1. rhombohedral As1 In1 O3 (space group R3m): ML-r2SCAN+rVV10 predicted band gap 3.44 eV
2. monoclinic Hf3 In2 S15 Te3 (space group C2/m): ML-r2SCAN+rVV10 predicted band gap 1.24 eV
3. monoclinic Co2 Cu2 O19 Sn3 Ta4 (space group P2$_1$): ML-r2SCAN+U predicted band gap 0.79 eV
4. tetragonal Ba-Bi-Zn-Ga compound Ba$_2$Bi$_3$ZnGa$_4$ (space group P$\bar{4}$m2): ML-DFT-r2SCAN predicted band gap 0.00 eV